Surrogate-model predictions

NiSb₂(110)/CaZn₂As₂(101̄1) interface by ML-r2SCAN+rVV10 (remark: this method failed a lab check: work of separation) -> work of separation 0.91 J/m²
Ni₃Sn₄(100)/NbRh₃(100) interface by ML-r2SCAN+rVV10 -> work of separation 3.88 J/m²
Er₂O₂Se(0001)/MoO₃(100) interface by ML-r2SCAN+rVV10 -> work of separation 0.47 J/m²
Nb₃B₄(001)/ScAlN₂(110) [wurtzite (10-10)] interface by ML-r2SCAN+rVV10 (remark: this method failed a lab check: work of separation) -> work of separation 2.56 J/m²
HfRu(100)/Zr₅Te₄(100) interface by ML-r2SCAN+rVV10 -> work of separation 2.73 J/m²
TaAs(001)/W₂C(111) interface by ML-r2SCAN+rVV10 -> work of separation 4.48 J/m²
SrSn(001)/Al(100) interface by ML-r2SCAN+rVV10 -> work of separation 1.15 J/m²
P6422 TaSi2(0001) on Fm-3m Cs2SnCl6(111) by ML-r2SCAN+rVV10 (remark: this method failed a lab check: work of separation) -> work of separation 0.86 J/m²
Fm-3m NbC(100) on P63/mmc La(0001) by ML-r2SCAN+rVV10 -> work of separation 2.47 J/m²
Ge(110)/Sc₂Te₃(001) interface by ML-r2SCAN+rVV10 -> work of separation 1.12 J/m²
CaMoO₄(112) covered by CuAu(101) by ML-r2SCAN+rVV10 (remark: this method failed a lab check: a work of adhesion's change between two substrates) -> work of separation 0.55 J/m²
Cmcm Pd3Te2(010) on I41/amd YSi2(101) by ML-r2SCAN+rVV10 -> work of separation 2.3 J/m²